Crystal; Functional; Remark; CBO (second layer − the first layer) [eV]
interface of La0.5Bi0.5Sc0.5In0.5O3 with KTaO3 (substrate: PbSnO3(001)); an ML model of a dielectric-dependent hybrid + spin-orbit coupling; this method failed a lab check; -1.0
SrSnO3/BaTi0.75Ge0.25O3 on KTaO3(001); an ML model of a dielectric-dependent hybrid + spin-orbit coupling; this method failed a lab check; -0.3
interface of β-(AlxIn1−x)2O3 (x = 0.75) with β-(AlxGa1−x)2O3 (x = 0.375) (substrate: β-AlIn0.25Ga0.75O3(−201)); an ML model of a dielectric-dependent hybrid + spin-orbit coupling; this method failed a lab check; -0.4
interface of β-AlInxGa1−xO3 (x = 0.25) with β-AlGaO3 (substrate: β-Al0.25Ga1.75O3(010)); an ML model of a dielectric-dependent hybrid + spin-orbit coupling; this method failed a lab check; 0.5
interface of β-(AlxGa1−x)2O3 (x = 0.125) with β-(InxGa1−x)2O3 (x = 0.25) (substrate: β-Ga2O3(001)); an ML model of a dielectric-dependent hybrid + spin-orbit coupling; this method failed a lab check; -0.5
interface of β-(AlxIn1−x)2O3 (x = 0.75) with β-(AlxGa1−x)2O3 (x = 0.375) (substrate: β-Al0.25Ga1.75O3(−201)); an ML model of a dielectric-dependent hybrid + spin-orbit coupling; this method failed a lab check; -0.4
interface of BaxSr1−xHfO3 (x = 0.5) with SrxPb1−xHfO3 (x = 0.5) (substrate: La0.5Bi0.5Ga0.25Sc0.75O3(001)); an ML model of a dielectric-dependent hybrid + spin-orbit coupling; this method failed a lab check; -0.7
interface of BaTiO3 with PbZrxSn1−xO3 (x = 0.75) (substrate: PbSnO3(001)); an ML model of a dielectric-dependent hybrid + spin-orbit coupling; this method failed a lab check; 0.8
interface of β-AlxIn1−xGaO3 (x = 0.75) with β-(AlxGa1−x)2O3 (x = 0.625) (substrate: β-Al0.75Ga1.25O3(−201)); an ML model of a dielectric-dependent hybrid + spin-orbit coupling; this method failed a lab check; 0.6
interface of CaxPb1−xTiO3 (x = 0.5) with SrxPb1−xHfO3 (x = 0.5) (substrate: BaTiO3(001)); an ML model of a dielectric-dependent hybrid + spin-orbit coupling; this method failed a lab check; 1.1
LaYO3/BaTiO3 on KTaO3(001); an ML model of a dielectric-dependent hybrid + spin-orbit coupling; this method failed a lab check; -3.4
interface of BaSnxTi1−xO3 (x = 0.25) with LaAlO3 (substrate: BaSnO3(001)); an ML model of a dielectric-dependent hybrid + spin-orbit coupling; this method failed a lab check; 1.7
interface of β-(InxGa1−x)2O3 (x = 0.125) with β-AlInxGa1−xO3 (x = 0.5) (substrate: β-Al1.25Ga0.75O3(−201)); an ML model of a dielectric-dependent hybrid + spin-orbit coupling; this method failed a lab check; 0.3
Ba0.5Ca0.5HfO3/SrSnO3 on Sr0.5Ca0.5Zr0.25Ti0.75O3(001); an ML model of a dielectric-dependent hybrid + spin-orbit coupling; this method failed a lab check; -1.6
interface of β-Al0.5In0.25Ga1.25O3 with β-AlInxGa1−xO3 (x = 0.5) (substrate: β-Ga2O3(010)); an ML model of a dielectric-dependent hybrid + spin-orbit coupling; this method failed a lab check; -0.2
interface of β-(InxGa1−x)2O3 (x = 0.125) with β-AlxIn1−xGaO3 (x = 0.5) (substrate: β-Lu2O3(001)); an ML model of a dielectric-dependent hybrid + spin-orbit coupling; this method failed a lab check; 0.2
interface of Ca0.5Pb0.5Zr0.75Sn0.25O3 with BaSnO3 (substrate: BaSnO3(001)); an ML model of a dielectric-dependent hybrid + spin-orbit coupling; this method failed a lab check; -2.7
CaSnO3/Ca0.5Pb0.5SnO3 on LaAl0.5Sc0.5O3(001); an ML model of a dielectric-dependent hybrid + spin-orbit coupling; this method failed a lab check; 0.0
interface of Y0.5Bi0.5Sc0.75Lu0.25O3 with LaxY1−xScO3 (x = 0.5) (substrate: PbSnO3(001)); an ML model of a dielectric-dependent hybrid + spin-orbit coupling; this method failed a lab check; 1.2
interface of β-AlInxGa1−xO3 (x = 0.25) with β-Ga2O3 (substrate: β-Al1.25Ga0.75O3(−201)); an ML model of a dielectric-dependent hybrid + spin-orbit coupling; this method failed a lab check; -0.6
interface of La0.5Bi0.5Al0.5Sc0.5O3 with Sr0.5Pb0.5Sn0.75Ti0.25O3 (substrate: Ba0.5Pb0.5Zr0.5Ge0.5O3(001)); an ML model of a dielectric-dependent hybrid + spin-orbit coupling; this method failed a lab check; 0.2
interface of β-Al1.5In0.25Ga0.25O3 with β-AlGaO3 (substrate: β-Ga2O3(−201)); an ML model of a dielectric-dependent hybrid + spin-orbit coupling; this method failed a lab check; -0.2
interface of CaxPb1−xZrO3 (x = 0.5) with SrSnO3 (substrate: SrZrO3(001)); an ML model of a dielectric-dependent hybrid + spin-orbit coupling; this method failed a lab check; -1.9
Ca0.5Pb0.5Zr0.25Hf0.75O3/K0.5Na0.5Ta0.25Nb0.75O3 on La0.5Bi0.5Sc0.5Lu0.5O3(001); an ML model of a dielectric-dependent hybrid + spin-orbit coupling; this method failed a lab check; -2.3